Machine-learning estimates, not calculations

## NiSi(011) on a PbTi3O7(001) substrate
ML-estimated r2SCAN+rVV10 results
remark: this method failed a lab check: work of separation
interfacial work of separation: 1.42 J/m^2

## Ga4GeO8(20-1) on a GaSb(111)A substrate
ML-estimated r2SCAN+rVV10 results
interfacial work of separation: 0.91 J/m^2

## TbPO4(100) on a Te(10-10) substrate
ML-estimated r2SCAN+rVV10 results
interfacial work of separation: 0.31 J/m^2

## SrAg5(11-21) on an YCu5(10-10) substrate
ML-estimated r2SCAN+rVV10 results
interfacial work of separation: 1.99 J/m^2

## Tc(10-10) on a Ge(100) substrate
ML-estimated r2SCAN+rVV10 results
remark: this method failed a lab check: work of separation
interfacial work of separation: 3.03 J/m^2

## Ti2AlN(10-10) on a ScAs(100) substrate
ML-estimated r2SCAN+rVV10 results
interfacial work of separation: 1.16 J/m^2

## SnO2(100) on a RbCl(110) substrate
ML-estimated r2SCAN+rVV10 results
interfacial work of separation: 0.78 J/m^2

## Fm-3m RbI(110) on Ia-3 Lu2O3(110)
ML-estimated r2SCAN+rVV10 results
interfacial work of separation: 0.53 J/m^2